Surrogate-model predictions

compound  functional  remark  work of separation per unit area [J/m^2]
tetragonal NbRu (110) grown on tetragonal VNi₃ (112)  ML-predicted r²SCAN+rVV10  -  5.1
Pnnm PtGe2(010) on F-43m GaAs(110)  ML-predicted r²SCAN+rVV10  this method failed a lab check: work of separation  1.5
C2/m Ni3Sn4(20-1) on I-42m Ag2BaGeS4(100)  ML-predicted r²SCAN+rVV10  this method failed a lab check: work of separation  0.9
I4/mcm Mo5Ge3(110) on Pm-3n V3Sn(110)  ML-predicted r²SCAN+rVV10  -  5.3
hexagonal MoTe₂ (0001) grown on InSe (0001) (P6₃/mmc)  ML-predicted r²SCAN+rVV10  -  0.3
TaN (101̄0) (P6̄2m) grown on tetragonal MgSiAs₂ (100)  ML-predicted r²SCAN+rVV10  this method failed a lab check: work of separation  3
monoclinic Ni₅Ge₃ (100) grown on tetragonal Ti₂N (110)  ML-predicted r²SCAN+rVV10  -  5
P63/mmc Ti2AlC(0001) on Pm-3m SrHg(100)  ML-predicted r²SCAN+rVV10  -  2.6
Chevrel-phase Mo₃Te₄ (112̄0) grown on monoclinic CoGe (110)  ML-predicted r²SCAN+rVV10  -  1.1
I4/mmm TiAl3(101) on Fm-3m BaSe(100)  ML-predicted r²SCAN+rVV10  this method failed a lab check: work of separation  0.9
cubic CoSi₂ (111) grown on cubic CeO₂ (110)  ML-predicted r²SCAN+rVV10  this method failed a lab check: work of separation  1.4
tetragonal Pd₄Se (001) grown on rhombohedral SnSb₂Te₄ (0001)  ML-predicted r²SCAN+rVV10  this method failed a lab check: work of separation  1.9
trigonal NiTe₂ (0001) grown on β-Co (111)  ML-predicted r²SCAN+rVV10  -  2.1
cubic TiC (100) grown on D0a Cu₃Al (001)  ML-predicted r²SCAN+rVV10  -  2.1
tetragonal SnO₂ (110) grown on trigonal Nd₂O₂S (0001)  ML-predicted r²SCAN+rVV10  -  1.3
orthorhombic BaAg₂ (011) grown on tetragonal NbP (001)  ML-predicted r²SCAN+rVV10  -  1.9
tetragonal Nb₅Ge₃ (211) grown on cubic SrO (100)  ML-predicted r²SCAN+rVV10  this method failed a lab check: work of separation  1.2
Fddd Ag2SO4(001) on Pnna SnWO4(010)  ML-predicted r²SCAN+rVV10  -  0.6
cubic Pd₃Sn (100) grown on orthorhombic Nb₃B₄ (001)  ML-predicted r²SCAN+rVV10  -  4.2
D8m W₅Si₃ (101) grown on monoclinic Pt₃Si (111̄)  ML-predicted r²SCAN+rVV10  -  3.9
MgCu2-type ScNi₂ (111) grown on monoclinic NbAs₂ (201̄)  ML-predicted r²SCAN+rVV10  -  3.1
hexagonal AlB₂ (0001) grown on α-SrTa₂O₆ (001)  ML-predicted r²SCAN+rVV10  this method failed a lab check: work of separation  1.2
Im-3m K(110) on Pm-3n Nb3Ge(111)  ML-predicted r²SCAN+rVV10  -  0.9
simple cubic Po (100) grown on tetragonal Zr₉S₂ (001)  ML-predicted r²SCAN+rVV10  -  3.2